These calculated values have been blurred a little, so none is exact

| formula | symmetry | system | functional | remark | result |
|---|---|---|---|---|---|
| monoclinic HfO2 | P21/c | N at an O site paired with interstitial Cu | approximate HSE06 | the host may rearrange around N_O–Cu_i(-2) | E(0/-2) − E_VBM 5.01 eV |
| 4H-SiC | - | C occupying one Si site and substitutional F on the C site on neighbouring sites | approximate HSE06 | - | binding energy associated with C_Si(0) + F_C(+3) → C_Si–F_C(+3) 1.97 eV |
| α-quartz SiO2 | P3221 | V_Si-H_i complex | approximate HSE06 | - | +1/0 thermodynamic level (from VBM) 2.35 eV |
| beta-Si3N4 | - | O_N substitutional defect and a vacancy left by a missing Si atom on neighbouring sites | approximate HSE06 | the host may rearrange around O_N–v_Si(+1); the host may rearrange around O_N–v_Si(0); O_N–v_Si can rearrange into a lower defect | transition level below conduction band (+1/0) 5.67 eV |
| litharge-type SnO | - | Ga on Sn's site next to Y on Sn's site | approximate HSE06 | - | thermodynamic +2/0 level above the valence band 0.64 eV |
| β-Ga2O3 | - | Li_Ga-V_O complex | approximate HSE06 | - | energy gain upon Li_Ga(-2) + v_O(+2) → Li_Ga–v_O(0) 2.52 eV |
| zinc-blende GaP | - | S on the P site paired with a P vacancy in the -2 charge state | approximate HSE06 | - | energy barrier for diffusion (excluding formation) (in all three dimensions) 2.73 eV |
| rhombohedral LaAlO3 | R-3c | single F atom replacing O and the Hf-on-Al substitution on neighbouring sites | approximate HSE06 | - | complex binding energy, F_O(+1) + Hf_Al(+1) → F_O–Hf_Al(+2) -0.58 eV |